Approximate values: calculated results with some random noise added.

Density functional theory with approximate r2SCAN puts the upper limit on E_mig for 3D diffusion for copper hopping between interstitial positions in θ-Al2O3 (q=+1) at 2.30 eV.
Property: upper limit on E_mig for 3D diffusion; system: zinc hopping between interstitial positions in zircon-type ZrSiO4 (q=+2); approximate r2SCAN value: 2.45 eV.
Approximate r2SCAN predicts the upper limit on E_mig for 3D diffusion for boron hopping between interstitial positions in ordered ferroelectric HfZrO4 (q=-1) to be 2.53 eV.
The upper limit on E_mig for 3D diffusion that approximate r2SCAN assigns to diffusion of titanium-site chromium via titanium vacancies in C54 TiSi2 is about 4.5 eV.
For sulfur hopping between interstitial positions in α-quartz GeO2 (q=0), the upper limit on E_mig for 3D diffusion at the approximate r2SCAN level of theory is 1.3 eV.
[approximate r2SCAN] The upper limit on E_mig for 3D diffusion for hafnium hopping between interstitial positions in α-quartz SiO2 (q=+4) (remark: r2SCAN's barrier changed by +0.37 eV from the smaller supercell to the larger, so it may not be converged in the cell's size) is about 1.8 eV.
